Estimated by a model fitted to DFT

Crystal  Space group  System  Functional  Result
monoclinic ZrO2  P21/c  P on O's site next to Re on Zr's site  surrogate HSE  complex binding energy for P_O[-] + Re_Zr[-] -> (P_O–Re_Zr)[2-] (positive means attraction) 0.72 eV
HfZrO4  Pc  Al on Zr's site next to interstitial F, an ordered alloy  ML-HSE  complex binding energy for Al_Zr[0] + Fᵢ[0] -> (Al_Zr–Fᵢ)[0] (positive means attraction) 1.46 eV
rhombohedral perovskite AlLaO₃  -  Ca at the Al position adjacent to Si at the La position  ML-estimated HSE  complex binding energy for Ca_Al[0] + Si_La[+] -> (Ca_Al–Si_La)[+] (positive means attraction) 1.02 eV
C  Fd3̄m  substitutional P impurity adjacent to the F interstitial  surrogate HSE  complex binding energy for Fermi energy at the valence band edge (positive means attraction) 0.97 eV
rutile SnO2  P42/mnm  Cu on Sn's site next to interstitial H  ML-predicted HSE  complex binding energy for Fermi energy at the valence band edge (positive means attraction) 0.26 eV
wurtzite GaN  -  Ge at the Ga position adjacent to Zr at the Ga position  ML-HSE  complex binding energy for neutral pair from neutral constituents (positive means attraction) -0.38 eV
α-quartz SiO₂  -  As at the O position adjacent to the F interstitial  estimated HSE  complex binding energy for neutral pair from neutral constituents (positive means attraction) 3.69 eV
MgO  Fm3̄m  Al at the Mg position adjacent to P at the O position  ML-predicted HSE  complex binding energy for Fermi energy at mid-gap (positive means attraction) 1.03 eV
β-Ga2O3  C2/m  Ba on Ga's site next to Sn on Ga's site  ML-predicted HSE  complex binding energy for neutral pair from neutral constituents (positive means attraction) 3.34 eV
zinc-blende GaAs  F4̄3m  Mn at the Ga position adjacent to the Fe interstitial  ML-estimated HSE  complex binding energy for Mn_Ga[-] + Feᵢ[+] -> (Mn_Ga–Feᵢ)[0] (positive means attraction) 0.8 eV
hexagonal La₂O₃  P3̄m1  Zr at the La position adjacent to the Cu interstitial  ML-predicted HSE  complex binding energy for neutral pair from neutral constituents (positive means attraction) 1.23 eV
4H-SiC  -  B at the Si position adjacent to the N interstitial  ML-estimated HSE  complex binding energy for Fermi energy at mid-gap (positive means attraction) 1.66 eV
CuAu-I ordered In₀.₅Ga₀.₅As  -  B at the In position adjacent to the N interstitial, an ordered alloy  ML-HSE  complex binding energy for B_In[0] + Nᵢ[-] -> (B_In–Nᵢ)[-] (positive means attraction) 0.74 eV
c-In₂O₃  -  O on the In site adjacent to the C interstitial  ML-HSE  complex binding energy for neutral pair from neutral constituents (positive means attraction) 4.55 eV
cubic Sc₂O₃  -  Ge at the Sc position adjacent to Mg at the Sc position  surrogate HSE  complex binding energy for neutral pair from neutral constituents (positive means attraction) 4.32 eV
wurtzite AlN  P63mc  P on Al's site next to P on N's site  ML-HSE  complex binding energy for P_Al[0] + P_N[0] -> (P_Al–P_N)[0] (positive means attraction) 1.29 eV